Surrogate-model predictions

When W on the Al sublattice next to Re occupying one Al site in alpha-Al2O3 (R-3c) is calculated with ML-estimated HSE06 (remark: shallow levels aren't counted), the transition level above valence band (+4/+3) is 1.94 eV.
When Sr on Zr's site next to interstitial Zr in m-ZrO2 is calculated with ML-predicted HSE06 (remark: shallow levels aren't counted), the thermodynamic charge transition level (-1/-2) from the valence band is 4.88 eV.